formula  symmetry  case  functional  surface energy [J/m2]
(001) Pt₂PdFe surface  P4/mmm, no. 123  -  ML-r²SCAN  1.98
(107) Zr₁₀Hf₂CaC₁₈ surface  I4/mmm, no. 139  -  ML-r²SCAN  1.64
(101) Ta₂PtBeO₈ surface  P4₂/m, no. 84  -  ML-r²SCAN  1.25
K3YIr6O19  R3  (11-20) surface  ML-r²SCAN  0.94
(112̄) PaSc₂K₂Se₆ surface  C2/m, no. 12  -  ML-r²SCAN  0.36
(100) Zn₃BC surface  Pm3̄m, no. 221  -  ML-r²SCAN  0.65
(112) copper germanium telluride surface  Imm2, no. 44  -  ML-r2SCAN+rVV10  0.49
(101̄0) IrBiS₂ surface  R3̄m, no. 166  -  ML-LDA  0.82
BaLaMgNbO6  Pc  (010) surface  ML-r2SCAN+rVV10  1.41
(100) Ga₃AlAsP₃ surface  P2₁, no. 4  -  ML-r²SCAN  0.82
(113) CuThCs₅FrF₁₄ surface  P1̄, no. 2  -  ML-r2SCAN+rVV10  0.31
(112) PbBaS₄ surface  I4, no. 79  -  ML-r²SCAN  0.32
(101̄1) Ge₃Ir₂S₃ surface  R3̄, no. 148  -  ML-r2SCAN+rVV10  1.41
(221) Pt₆PdIr₆In₂Sc surface  Fm3̄m, no. 225  -  ML-r²SCAN  1.92
(101̄) Rh₂SrO₄ surface  P2₁/m, no. 11  -  ML-r²SCAN  1.30
(0001) WZnC₂ surface  P6₃/mmc, no. 194  -  ML-r²SCAN  1.13
(010) AgBa surface  Cmcm, no. 63  -  ML-r2SCAN+rVV10  0.39
(116) Ni₇Ti surface  I4/mmm, no. 139  -  ML-r²SCAN  2.39
(111̄) V₄Os₄Sr₅Na₃Te₂₄ surface  C2, no. 5  -  ML-r²SCAN  0.28
(311̄) Zn₂Pd₈Zr surface  C2/m, no. 12  -  ML-r²SCAN  1.55
Sr2GeO4  I4mm  (116) surface  ML-r2SCAN+U  1.06
Sc3Al6V4Ga6Cu3  P-3  (10-10) surface  ML-r²SCAN  1.56
(101̄4) gallium borate surface  R3̄c, no. 167  -  ML-r²SCAN  0.91
(001) SmRbSe₄ surface  P4/nbm, no. 125  -  ML-r2SCAN+rVV10  0.44
(112̄5) Pb₃Th₅ surface  P6₃/mcm, no. 193  -  ML-r²SCAN  1.05
(011̄8) Pd₂Bi₆Ga₃Se₆ surface  R3m, no. 160  -  ML-r2SCAN+rVV10  0.49
(0001) Pd₁₀Sb₃Sn₃ surface  P6̄2m, no. 189  -  ML-r²SCAN  0.88
(112̄0) Na₈GeO₆ surface  P6₃cm, no. 185  -  ML-r²SCAN  0.57
(001) cobalt monosilicide surface  Pnma, no. 62  -  ML-r²SCAN  2.34
YbAu  Pnma  (210) surface  ML-r²SCAN  0.88
(100) MnW₅Nb₄ surface  P4/m, no. 83  -  ML-r²SCAN  3.09
(100) Cs₃TeI surface  Pnma, no. 62  -  ML-r²SCAN  0.14